Estimates for ideal, clean interfaces

hexagonal NbN(101̄0) covered by cubic Fe(111); estimated r2SCAN+rVV10; work of separation W_sep 2.92 J m-2
Fm-3m Co2FeAl(111) on P-3m1 Nd2O3(0001); estimated r2SCAN+rVV10 (remark: this method failed a lab check: work of separation); work of separation W_sep 2.09 J m-2
orthorhombic Y₃TaO₇(100) covered by orthorhombic Ir₂Si(010); estimated r2SCAN+rVV10 (remark: this method failed a lab check: work of separation); work of separation W_sep 1.17 J m-2
hexagonal BeO(112̄0) covered by cubic LaZn(110); estimated r2SCAN+rVV10 (remark: this method failed a lab check: work of separation); work of separation W_sep 0.78 J m-2
trigonal HfS₂(0001) covered by hexagonal ZrB₂(0001); estimated r2SCAN+rVV10 (remark: this method failed a lab check: work of separation); work of separation W_sep 2.19 J m-2
cubic CdS(111)A covered by ε-Ni₃N(0001); estimated r2SCAN+rVV10 (remark: this method failed a lab check: work of separation); work of separation W_sep 1.86 J m-2
cubic SiC₂N₄(100) covered by cubic ZrC(100); estimated r2SCAN+rVV10 (remark: this method failed a lab check: work of separation); work of separation W_sep 1.15 J m-2
Re(0001) coating on V-ended aluminium diboride-structured VB₂(0001); estimated r2SCAN+rVV10 (remark: this method has passed no lab check, and failed one on pairs that react); work of separation W_sep 5.79 J m-2
orthorhombic Rb₂P₃(111) covered by orthorhombic KAuO₂(010); estimated r2SCAN+rVV10; work of separation W_sep 0.31 J m-2
Fm-3m RbCl(100) on Pa-3 ZnSe2(100); estimated r2SCAN+rVV10; work of separation W_sep 0.26 J m-2
AgMg(110) coating on VSi-ended A15-structured V₃Si(001); estimated r2SCAN+rVV10 (remark: this method has passed no lab check, and failed one on pairs that react); work of separation W_sep 2.58 J m-2
hexagonal WC(101̄1) covered by C49 HfGe₂(010); estimated r2SCAN+rVV10; work of separation W_sep 4.34 J m-2